Predictions of a model fitted to DFT for possibly hypothetical materials (not first-principles results)

With ML-r²SCAN+rVV10 shifted to the HSE06 gap, we obtain for SrAg2K2Cl6 (#82) a refractive index at 589 nm of 1.74.
Calculations on Ba2GeAsP (P21/m) with ML-r²SCAN+rVV10 yield a Young's modulus (Y) of 39.0 GPa.
With ML-r²SCAN+rVV10, we obtain for C5H5ClO4S (#19) an electron effective mass along c of 8.9 m_e.
With ML-r²SCAN shifted to the HSE06 gap, we obtain for RhBa2H5 (#107) a theoretical maximum power conversion efficiency of a 0.5 μm thick solar cell from direct absorption of 25.7 %.
With ML-r²SCAN shifted to the HSE06 gap with spin–orbit coupling, we obtain for La2H2FCl3 (P3m1) a theoretical maximum power conversion efficiency of a 0.5 μm thick solar cell from direct absorption of 0.0 %.
With ML-r²SCAN+U, we obtain for Mn2Na2O3 (#96) a valence band DOS mass of 7.7 m_e.
Calculations on Nb2PuCs3O8 (#164) with ML-r²SCANh yield a volume per atom of 21.7 Å³ per atom.
With ML-r²SCAN+rVV10 and r²SCAN, we obtain for TlPrS2 (R-3m) a hole polaron effective mass of 0.42 m_e.
With ML-r²SCAN, we obtain for NbAlSrO5(11-1) surface (#15) an estimated surface band gap of 3.04 eV.
With ML-r²SCAN+rVV10 and r²SCAN, we obtain for PbCs3Cl5 (#62) an average LO phonon energy of 20.3 meV.
With ML-r²SCAN+rVV10, we obtain for Sr5Sn2P6 (Pbam) a Poisson's ratio (μ) of 0.244.
Calculations on LaCoIrAl5 (Imm2) with ML-r²SCAN yield an atomization energy per atom with SOC of 4.76 eV/atom.